Rough figures, taken from calculations and perturbed at random

Formula	Space group	Case	Method	Remark	Result
bixbyite Y₂O₃	-	defect pair of a Hf substitutional on Y and the O vacancy (Hf_Y–V_O)	approximate DFT-HSE06	-	pairing energy (Hf_Y (q = +1) + V_O (q = +1) ⇌ (Hf_Y-V_O) (q = +2), isolated defects minus complex) -0.32 eV
hexagonal La2O3	P-3m1	vacancy of La next to a vacancy of O	approximate DFT-HSE06	the host may rearrange around v_La–v_O(0); the host may rearrange around v_La(0)	pairing energy (neutral defects, isolated defects minus complex) 5.72 eV
α-Al₂O₃	R3̄c	defect pair of a Ga substitutional on Al and interstitial H (Ga_Al–Hᵢ)	approximate DFT-HSE06	-	pairing energy (neutral defects, isolated defects minus complex) 0.98 eV
diamond cubic Si	Fd3̄m	defect pair of Se at a substitutional site and Se at a substitutional site (Se_Si–Se_Si)	approximate DFT-HSE06	-	pairing energy (Se_Si (q = +1) + Se_Si (q = +1) ⇌ (Se_Si-Se_Si) (q = +2), isolated defects minus complex) 1.33 eV
BN	F-43m	Mg on B's site next to a vacancy of N	approximate DFT-HSE06	-	double acceptor level (−1/−2) above Ev 4.98 eV
monoclinic HfO₂	-	defect pair of a Ba substitutional on Hf and interstitial Li (Ba_Hf–Liᵢ)	approximate DFT-HSE06	at or just beyond a band edge in HSE06	transition level (−1/−3) above Ev 5.51 eV
bixbyite In2O3	Ia-3	N on O's site next to Zn on In's site	approximate DFT-HSE06	-	pairing energy (N_O (q = +4) + Zn_In (q = -1) ⇌ (N_O-Zn_In) (q = +3), isolated defects minus complex) 2.55 eV
HfSiO₄	I4₁/amd	defect pair of the Hf vacancy and the O vacancy (V_Hf–V_O)	approximate DFT-HSE06	-	triple acceptor level (−2/−3) above Ev 4.77 eV
C	Fd-3m	Al on C's site next to As on C's site	approximate DFT-HSE06	-	pairing energy (Al_C (q = +1) + As_C (q = +1) ⇌ (Al_C-As_C) (q = +2), isolated defects minus complex) 0.3 eV
monoclinic ZrO₂	P2₁/c	defect pair of a Ca substitutional on Zr and a Nb substitutional on Zr (Ca_Zr–Nb_Zr)	approximate DFT-HSE06	the host may rearrange around Ca_Zr–Nb_Zr(+1)	transition level (+1/−1) above Ev 0.49 eV
3C-SiC	-	interstitial Co diffusion, charge state +1, unpaired electrons: 2	approximate DFT-r2SCAN	-	migration barrier for 3D percolation 2.4 eV
2H-AlN	-	defect pair of an Y substitutional on Al and an Y substitutional on Al (Y_Al–Y_Al)	approximate DFT-HSE06	-	pairing energy (Y_Al (q = 0) + Y_Al (q = 0) + e⁻ ⇌ (Y_Al-Y_Al) (q = -1), isolated defects minus complex) -0.42 eV
monoclinic Ga₂O₃	-	defect pair of a Cl substitutional on O and a Li substitutional on Ga (Cl_O–Li_Ga)	approximate DFT-HSE06	-	pairing energy (Cl_O (q = +1) + Li_Ga (q = -2) ⇌ (Cl_O-Li_Ga) (q = -1), isolated defects minus complex) 1.52 eV
α-quartz SiO2	P3221	C on Si's site	approximate DFT-HSE06	some electrons of C_Si(-2) may be the host's own; the host may rearrange around C_Si(-2)	transition level (0/−2) above Ev 7.13 eV
bixbyite Sc₂O₃	-	interstitial Zn diffusion, charge state +2	approximate DFT-r2SCAN	-	migration barrier for 3D percolation 0.57 eV
cubic BAs	F4̄3m	interstitial H (Hᵢ)	approximate DFT-HSE06	-	acceptor level (0/−1) above Ev 0.89 eV